Estimates for ideal, clean interfaces

Task: estimate the estimated r2SCAN+rVV10 result for P4$_2$/mnm MnF$_2$(100) grown on Pnma Ca$_2$SiO$_4$(110).
Answer: work of separation 0.74 J/m²

Task: estimate the estimated r2SCAN+rVV10 result for Pnma SnS(100) grown on P$\bar{3}$m1 PtS$_2$(0001).
Answer: work of separation 0.42 J/m²

Q: What does estimated r2SCAN+rVV10 give for Fm$\bar{3}$m Cu(111) grown on P4$_2$/mnm TaO$_2$(110)?
A: The work of separation is 1.5 J/m².

Task: estimate the estimated r2SCAN+rVV10 result for P4/mmm MnPt(110) grown on I4/mcm Hf$_2$Ge(101).
Answer: work of separation 3.47 J/m²

Q: What does estimated r2SCAN+rVV10 give for Fm$\bar{3}$m Cu(100) grown on P6$_3$/mmc Sr(10$\bar{1}$1)?
A: The work of separation is 1.86 J/m².

Task: estimate the estimated r2SCAN+rVV10 result for I4/m Nb$_5$Te$_4$(100) grown on I4$_1$/a SrMoO$_4$(112) (remark: this method failed a lab check: work of separation).
Answer: work of separation 0.38 J/m²

Task: estimate the estimated r2SCAN+rVV10 result for Fm-3m Au(110) on Fm-3m NbN(100).
Answer: work of separation 1.77 J/m²

Q: What does estimated r2SCAN+rVV10 give for Fd$\bar{3}$m ScNi$_2$(111) grown on R$\bar{3}$m Sb(0001)?
A: The work of separation is 2.13 J/m².

Task: estimate the estimated r2SCAN+rVV10 result for P4/mmm PdHg(101) grown on R$\bar{3}$m RbTmS$_2$(10$\bar{1}$1) (remark: this method failed a lab check: work of separation).
Answer: work of separation 0.74 J/m²

Q: What does estimated r2SCAN+rVV10 give for Fd-3m YIr2(110) on Fm-3m Cu(100)?
A: The work of separation is 3.7 J/m².

Q: What does estimated r2SCAN+rVV10 give for Fd$\bar{3}$m LaRu$_2$(111) grown on P6$_3$mc AlN(0001)B (remark: this method failed a lab check: work of separation)?
A: The work of separation is 2.97 J/m².

Task: estimate the estimated r2SCAN+rVV10 result for P4/mmm FePt(001) grown on Fm$\bar{3}$m BaSe(100) (remark: this method failed a lab check: work of separation).
Answer: work of separation 1.03 J/m²

Q: What does estimated r2SCAN+rVV10 give for Fm-3m NbN(100) on P4/nmm InBi(001)?
A: The work of separation is 0.9 J/m².

Task: estimate the estimated r2SCAN+rVV10 result for I4/mcm W$_5$Si$_3$(110) grown on P$\bar{1}$ Te$_3$SeO$_8$(001) (remark: this method failed a lab check: work of separation).
Answer: work of separation 3.82 J/m²

Q: What does estimated r2SCAN+rVV10 give for P$\bar{3}$m1 PtSe$_2$(0001) grown on Fm$\bar{3}$m Co$_2$MnSn(111)?
A: The work of separation is 1.95 J/m².

Task: estimate the estimated r2SCAN+rVV10 result for P6$_3$/mmc Ti(0001) grown on Pbcn V$_2$C(110).
Answer: work of separation 4.82 J/m²

Q: What does estimated r2SCAN+rVV10 give for P6/mmm YCu$_5$(0001) grown on Fd$\bar{3}$m C(100) (remark: this method failed a lab check: work of separation)?
A: The work of separation is 3.48 J/m².

Task: estimate the estimated r2SCAN+rVV10 result for I4/mcm Zr2Ni(110) on Cmcm Zr3AlN(021).
Answer: work of separation 3.52 J/m²

Q: What does estimated r2SCAN+rVV10 give for Cmcm ScSi(010) on Pmmn Cu3Al(001)?
A: The work of separation is 2.87 J/m².

Q: What does estimated r2SCAN+rVV10 give for R$\bar{3}$m Bi(0001) grown on P4/mmm FePt(100)?
A: The work of separation is 2.04 J/m².

Q: What does estimated r2SCAN+rVV10 give for Pm-3m FeCo(110) on I4/mmm Bi2O2Te(103) (remark: this method failed a lab check: work of separation)?
A: The work of separation is 2.01 J/m².

Task: estimate the estimated r2SCAN+rVV10 result for Pm-3m ScRh3(100) on Fm-3m HgPo(100).
Answer: work of separation 2.91 J/m²

Q: What does estimated r2SCAN+rVV10 give for P4mm BaTiO$_3$(210) grown on P$\bar{4}$3n Ag$_3$PO$_4$(100)?
A: The work of separation is 1.38 J/m².

Task: estimate the estimated r2SCAN+rVV10 result for P4/mmm FePt(100) grown on Fd$\bar{3}$m TiW(100) [bcc (100)].
Answer: work of separation 5.19 J/m²